## SrGeO$_3$–Na$_{0.5}$Ag$_{0.5}$Nb$_{0.25}$Sb$_{0.75}$O$_3$ heterointerface, coherently strained to (001)-oriented BaZrO$_3$
an ML model of a dielectric-dependent hybrid with spin–orbit coupling results
remark: this method failed a lab check
ΔE$_c$ (second layer relative to the first layer): 0.35 eV

## β-Al$_{1.25}$Ga$_{0.75}$O$_3$–β-Al$_{1.25}$In$_{0.25}$Ga$_{0.5}$O$_3$ heterointerface, coherently strained to ($\bar{2}$01)-oriented β-Al$_{0.75}$Ga$_{1.25}$O$_3$
an ML model of a dielectric-dependent hybrid with spin–orbit coupling results
remark: this method failed a lab check
ΔE$_c$ (second layer relative to the first layer): -0.31 eV

## YScO$_3$–K$_{0.5}$Ag$_{0.5}$TaO$_3$ heterointerface, coherently strained to (001)-oriented SrSn$_{0.25}$Ti$_{0.75}$O$_3$
an ML model of a dielectric-dependent hybrid with spin–orbit coupling results
remark: this method failed a lab check
ΔE$_c$ (second layer relative to the first layer): -2.88 eV

## β-In$_{0.25}$Ga$_{1.75}$O$_3$–β-Al$_{1.25}$Ga$_{0.75}$O$_3$ heterointerface, coherently strained to ($\bar{2}$01)-oriented β-Al$_{1.25}$In$_{0.25}$Ga$_{0.5}$O$_3$
an ML model of a dielectric-dependent hybrid with spin–orbit coupling results
remark: this method failed a lab check
ΔE$_c$ (second layer relative to the first layer): 1.13 eV

## β-Al0.75Ga1.25O3/β-Al1.25In0.25Ga0.5O3 on β-Al1.25Ga0.75O3(001)
an ML model of a dielectric-dependent hybrid with spin–orbit coupling results
remark: this method failed a lab check
ΔE$_c$ (second layer relative to the first layer): -0.05 eV

## SrSn$_{0.5}$Ti$_{0.5}$O$_3$–LaLu$_{0.75}$Y$_{0.25}$O$_3$ heterointerface, coherently strained to (001)-oriented CaTiO$_3$
an ML model of a dielectric-dependent hybrid with spin–orbit coupling results
remark: this method failed a lab check
ΔE$_c$ (second layer relative to the first layer): 2.01 eV

## SrHf$_{0.75}$Ge$_{0.25}$O$_3$–PbSnO$_3$ heterointerface, coherently strained to (001)-oriented PrScO$_3$
an ML model of a dielectric-dependent hybrid with spin–orbit coupling results
remark: this method failed a lab check
ΔE$_c$ (second layer relative to the first layer): -2.52 eV

## β-Al$_{0.75}$In$_{0.25}$GaO$_3$–β-BiYO$_3$ heterointerface, coherently strained to (010)-oriented β-Al$_{0.5}$Ga$_{1.5}$O$_3$
an ML model of a dielectric-dependent hybrid with spin–orbit coupling results
remark: this method failed a lab check
ΔE$_c$ (second layer relative to the first layer): -0.47 eV

## SrSn0.75Ge0.25O3/KTa0.25Nb0.75O3 on SrTiO3(001)
an ML model of a dielectric-dependent hybrid with spin–orbit coupling results
remark: this method failed a lab check
ΔE$_c$ (second layer relative to the first layer): -0.80 eV

## LaGa$_{0.5}$Sc$_{0.5}$O$_3$–La$_{0.5}$Bi$_{0.5}$Al$_{0.25}$Sc$_{0.75}$O$_3$ heterointerface, coherently strained to (001)-oriented LaGa$_{0.5}$Sc$_{0.5}$O$_3$
an ML model of a dielectric-dependent hybrid with spin–orbit coupling results
remark: this method failed a lab check
ΔE$_c$ (second layer relative to the first layer): -1.95 eV

## β-Al$_{0.75}$In$_{0.25}$GaO$_3$–β-Al$_{0.75}$Ga$_{1.25}$O$_3$ heterointerface, coherently strained to ($\bar{2}$01)-oriented β-Al$_{0.75}$Ga$_{1.25}$O$_3$
an ML model of a dielectric-dependent hybrid with spin–orbit coupling results
remark: this method failed a lab check
ΔE$_c$ (second layer relative to the first layer): 0.11 eV

## PbTiO$_3$–La$_{0.5}$Bi$_{0.5}$Al$_{0.25}$Sc$_{0.75}$O$_3$ heterointerface, coherently strained to (001)-oriented SrTiO$_3$
an ML model of a dielectric-dependent hybrid with spin–orbit coupling results
remark: this method failed a lab check
ΔE$_c$ (second layer relative to the first layer): 1.01 eV